# A fitted model's guesses for possibly hypothetical materials (not first-principles results)

With ML-r²SCAN with HSE06 band edges, we obtain for WNi4 on 6H-SiC(000-1) (remark: this method failed a lab check) an electron barrier of 1.1 eV.
With ML-r²SCAN with HSE06 band edges, we obtain for Pd₃Sn on a SiGe(001) substrate (remark: this method failed a lab check) an electron barrier of 0.7 eV.
With ML-r²SCAN with HSE06 band edges, we obtain for Pt₂Ge on a SiGe(110) substrate (remark: this method failed a lab check) an electron barrier of 0.8 eV.
Calculations on SrVO₃ on a Si(111) substrate with ML-r²SCAN with HSE06 band edges (remark: this method failed a lab check) yield an electron barrier of 0.5 eV.
Calculations on InBi on an AlN(10-10) substrate with ML-r²SCAN with HSE06 band edges (remark: this method failed a lab check) yield an electron barrier of 2.7 eV.
With ML-r²SCAN with HSE06 band edges, we obtain for IrSi on an AlN(10-10) substrate (remark: this method failed a lab check) an electron barrier of 2.6 eV.
With ML-r²SCAN with HSE06 band edges, we obtain for CuS on an AlGaN₂(0001) substrate (remark: this method failed a lab check) an electron barrier of 1.5 eV.
With ML-r²SCAN with HSE06 band edges, we obtain for VIr3 on GaAs(001) (remark: this method failed a lab check) an electron barrier of 0.6 eV.
Calculations on Sc on ZnO(0001) with ML-r²SCAN with HSE06 band edges (remark: this method failed a lab check) yield an electron barrier of 0.1 eV.
With ML-r²SCAN with HSE06 band edges, we obtain for ScNi₂Ga on a GaN(10-10) substrate (remark: this method failed a lab check) an electron barrier of 0.8 eV.
Calculations on TiGa₃ on a 4H-SiC(0001) substrate with ML-r²SCAN with HSE06 band edges (remark: this method failed a lab check) yield an electron barrier of 1.2 eV.
Calculations on RhSi on a ZnO(10-10) substrate with ML-r²SCAN with HSE06 band edges (remark: this method failed a lab check) yield an electron barrier of -0.1 eV.
Calculations on CuSe2 on AlN(0001) with ML-r²SCAN with HSE06 band edges (remark: this method failed a lab check) yield an electron barrier of 2.3 eV.
With ML-r²SCAN with HSE06 band edges, we obtain for Pt₇Cu on an InAlAs₂(110) substrate (remark: this method failed a lab check) an electron barrier of 0.6 eV.
Calculations on NbO on an α-Ga₂O₃(11-20) substrate with ML-r²SCAN with HSE06 band edges (remark: this method failed a lab check) yield an electron barrier of 0.5 eV.
With ML-r²SCAN with HSE06 band edges, we obtain for Ir₂Si on an InAs(001) substrate (remark: this method failed a lab check) an electron barrier of -0.3 eV.
With ML-r²SCAN with HSE06 band edges, we obtain for HfRu on a Ga₂AsSb(110) substrate (remark: this method failed a lab check) an electron barrier of 0.0 eV.
With ML-r²SCAN with HSE06 band edges, we obtain for LaRh3 on 6H-SiC(0001) (remark: this method failed a lab check) an electron barrier of 1.2 eV.
With ML-r²SCAN with HSE06 band edges, we obtain for Nb₃Ga₂ on a diamond(111) substrate (remark: this method failed a lab check) an electron barrier of 4.0 eV.
With ML-r²SCAN with HSE06 band edges, we obtain for Nb₃In on an AlGaSb₂(001) substrate (remark: this method failed a lab check) an electron barrier of 0.5 eV.
With ML-r²SCAN with HSE06 band edges, we obtain for Sc₅Sn₃ on a CdS(10-10) substrate (remark: this method failed a lab check) an electron barrier of -0.1 eV.
With ML-r²SCAN with HSE06 band edges, we obtain for TiCr₂ on a Ga₂AsP(001) substrate (remark: this method failed a lab check) an electron barrier of 1.0 eV.
Calculations on PdCu on an InAlP₂(001) substrate with ML-r²SCAN with HSE06 band edges (remark: this method failed a lab check) yield an electron barrier of 1.1 eV.
With ML-r²SCAN with HSE06 band edges, we obtain for Hf₂Ga on a c-BN(110) substrate (remark: this method failed a lab check) an electron barrier of 3.3 eV.